Machine-learning estimates for materials that may not exist (not simulated directly).

## NiTl2Te2O4F12 in P-1, (010) facet
ML-r2SCAN+U+rVV10 results
predicted gap at face: 2.07 eV